# Neural-network predictions for possibly hypothetical materials (not calculations)

Calculations on Rh$_5$Se$_2$ [C2/c, No. 15] with ML-DFT (r2SCAN) yield a ρ(300 K) of 122 micro-ohm cm. Calculations on Ca$_2$LiC$_{12}$As [P$\bar{3}$m1, No. 164] with ML-DFT-PBEsol yield a ρ(300 K) of 6.5 micro-ohm cm. Calculations on CaSnP [P4/nmm] with ML-DFT (r2SCAN) yield a ρ(300 K) of 34.4 micro-ohm cm. With ML-PBEsol + SOC, we obtain for Sc$_2$Ge$_3$ [C2/m, No. 12] a ρ(300 K) of 45.9 micro-ohm cm. With ML-DFT (r2SCAN), we obtain for V$_2$NbC$_3$ [P1, No. 1] a ρ(300 K) of 60 micro-ohm cm. Calculations on Pd$_2$HfCa [P4/mmm, No. 123] with ML-DFT-PBEsol yield a ρ(300 K) of 16.3 micro-ohm cm. With ML-PBEsol + SOC, we obtain for BeCaP [P6$_3$/mmc, No. 194] a ρ(300 K) of 34.3 micro-ohm cm. Calculations on BaZnSi [P-62m] with ML-DFT (r2SCAN) yield a ρ(300 K) of 116 micro-ohm cm.